Surrogate-model predictions (not simulated directly):

## Al(001)/GeO₂(110) (rutile structure) interface
ML-r2SCAN+rVV10 with HSE06 band edges results
Φ_Bn: 0.39 eV

## Au(001)/CaTiO₃(100) (orthorhombic perovskite structure) interface
ML-r2SCAN+rVV10 with HSE06 band edges results
Φ_Bn: 0.62 eV